Estimates for ideal, clean interfaces

Crystal	Functional	Remark	Work of separation W<sub>sep</sub> [J m-2]
Lu(0001) (P6<sub>3</sub>/mmc)/Li<sub>3</sub>Sb(100) (Fm-3m) junction	surrogate r2SCAN+rVV10	this method failed a lab check: work of separation	1.5
R-3m RbNdSe2(0001) on F-43m InP(111)B	surrogate r2SCAN+rVV10	-	0.6
Hf(0001) (P6<sub>3</sub>/mmc)/RuB<sub>2</sub>(100) (Pmmn) junction	surrogate r2SCAN+rVV10	-	4.9
VRh<sub>3</sub>(110) (Pm-3m)/VNi<sub>3</sub>(101) (I4/mmm) junction	surrogate r2SCAN+rVV10	-	5.4
NdHg(110) (Pm-3m)/MgPd(110) (Pm-3m) junction	surrogate r2SCAN+rVV10	-	2
Fe<sub>3</sub>O<sub>4</sub>(100) (Fd-3m)/HoTe(100) (Fm-3m) junction	surrogate r2SCAN+rVV10	-	2.1
P2/c ZnWO4(010) on R-3c GaBO3(10-11)	surrogate r2SCAN+rVV10	-	0.9
Pd<sub>3</sub>B(110) (Pnma)/Os(10-11) (P6<sub>3</sub>/mmc) junction	surrogate r2SCAN+rVV10	-	4.6